Estimates, from a fitted model

ML-estimated bulk modulus K [GPa]
Ru0.2465Nb0.6035CoSb: 148
Ge2IrYb: 125
lithium zinc silicate: 95
CdSe0.98S0.02: 53
Li2Se0.06S0.94: 39.9
NPd2W3: 346
TmMg2: 48.1
GdH7Mg2: 61
Sr2.95Ba0.05Mn2MoO9: 141
Cu5Ir: 173
BrLiO2: 24.2
FFePZn: 99
B5Co4 (No. 12): 264
Dy2O7W2: 175
Nb0.95Ta0.05C0.964 (No. 225): 301
CsDyO12Sb4: 104
Ca3Ga2MoS9: 41.2
CdF7KZn2: 68
Au0.4Pd0.6Te2 (No. 164): 58
Rb3Sm2Al3Si3O15: 85
BeGd2O4: 139
CaSb3: 37.8
Al0.97Sb0.03Co: 168
Ge4Mn: 92